Machine-learning estimates, not calculations

A single Pd atom replacing Si adjacent to a single Cl interstitial in silicon was studied in surrogate HSE06, where its binding energy of the complex formed via Pd_Si(0) + Cl_i(+1) → Pd_Si–Cl_i(+1) equals 0.98 eV.
Within estimated HSE06, a complex of one B atom in place of a host Hf atom and a single In atom replacing Hf at nearest-neighbour separation in HfZrO4 (Pc) (an ordered alloy) is found to have a complex binding energy for total charge -4 of -0.07 eV.
An extra, interstitial Mn atom beside a H atom at an interstitial site in monoclinic HfO2 (P21/c) was studied in estimated HSE06, where its binding energy (positive if they attract) (H_i(+1) + Mn_i(+3) → H_i–Mn_i(+4)) equals -0.42 eV.
A nearest-neighbor pair of a Ga vacancy and a P_Ga substitution in wurtzite GaN was studied in ML-estimated HSE06, where its pair binding energy for a Fermi level at the valence band's top equals 0.14 eV.